## ordered ZnSi0.25Sn0.25Ge0.5N2 (space group #2)
ML-DFT (r2SCAN) results
modulus of rigidity: 94 GPa

## Ta5MoSe4 (space group Cmmm)
ML-r2SCAN+rVV10 results
modulus of rigidity: 50 GPa

## Si0.5625Ge0.34375Sn0.09375/In0.125Al0.0625Ga0.8125As heterojunction, strained to Ge (110)
ML-HSE06 + spin-orbit coupling results
remark: this method failed a lab check
valence band discontinuity ΔEv (positive if higher in Si0.5625Ge0.34375Sn0.09375): 0.25 eV

## MgAu2O4 (space group R-3m)
ML-DFT (r2SCAN) results
me*: 1.10 m_e

## TiSnO4 (space group #61)
ML-r2SCANh results
total (electronic + ionic) dielectric constant: 44.5

## CaBa4O5 (space group I4/m)
ML-DFT (r2SCAN) results
average lattice thermal conductivity κL at room temperature without isotope scattering (Boltzmann transport equation, r2SCAN): 1.92 W/mK

## Al0.5Ga0.5Sb/InP heterojunction, strained to Al0.75Ga0.25Sb (001)
ML-HSE06 + spin-orbit coupling results
remark: this method failed a lab check
valence band discontinuity ΔEv (positive if higher in Al0.5Ga0.5Sb): 0.54 eV

## Zr2Si on Cd2SeTe(001)
ML-r2SCAN with HSE06 band edges results
remark: this method failed a lab check
electron barrier height: -0.03 eV